Compound	Space group	Theory	Intensity reflection coefficient at 450 nm [%]
Zr6CoP2	P-62m	ML-DFT (r2SCAN)	49.7
Nb6GaNi6SnGe2	Pm	ML-DFT (r2SCAN)	53.5
Y16Zn4Sn3Te21Se4	Pmm2, no. 25	ML-DFT (r2SCAN)	34.1
La6Au2In	Immm	ML-DFT (r2SCAN)	55.2